## YMg2Mn2AlO9 (Aea2), 300 K
ML-r²SCAN+U results
lattice thermal conductivity without isotope scattering: 8 W/m-K

## Cd6H9Cl2F (R32), 300 K
ML-r2SCAN meta-GGA results
lattice thermal conductivity without isotope scattering: 1.1 W/m-K

## Ca3Ti3In2Cu12O18 (Pc), at 300 K
ML-r2SCAN meta-GGA results
lattice thermal conductivity without isotope scattering: 1.9 W/m-K

## Ca3CdCu2W2O12 (P2_1/c), 300 K
ML-r²SCAN+U results
lattice thermal conductivity without isotope scattering: 2.6 W/m-K

## KHoZnSe3 (Cmcm), at 300 K
ML-r²SCAN+rVV10 results
lattice thermal conductivity without isotope scattering: 1.6 W/m-K

## MgTiTeO6 (P-31c), 300 K
ML-r2SCAN meta-GGA results
lattice thermal conductivity without isotope scattering: 6 W/m-K

## CdSc2O4 (Fd-3m)
ML-r²SCAN+rVV10 results
mean κ_lat at 300 K with no phonon–isotope scattering (r2SCAN phonon BTE): 14 W/m-K

## CaGeMoO6 (P312)
ML-r2SCAN meta-GGA results
mean κ_lat at 300 K with no phonon–isotope scattering (r2SCAN phonon BTE): 4 W/m-K

## LuCuSe2 (Pnma), 300 K
ML-r2SCAN meta-GGA results
lattice thermal conductivity without isotope scattering: 1.5 W/m-K

## Ti2N2S (I-43m), 300 K
ML-r2SCAN meta-GGA results
lattice thermal conductivity without isotope scattering: 11 W/m-K

## CaGaH5 (Pnma), 300 K
ML-r2SCAN meta-GGA results
lattice thermal conductivity without isotope scattering: 2.0 W/m-K

## P2O5 (C2/m), temperature: 300
ML-r2SCAN meta-GGA results
mean κ_lat at 300 K with no phonon–isotope scattering (r2SCAN phonon BTE): 10 W/m-K